Q: What does ML-r²SCAN give for YFeRuCo$_2$ (I-4m2, No. 119)?
A: The elastic stiffness C12 is 117 GPa.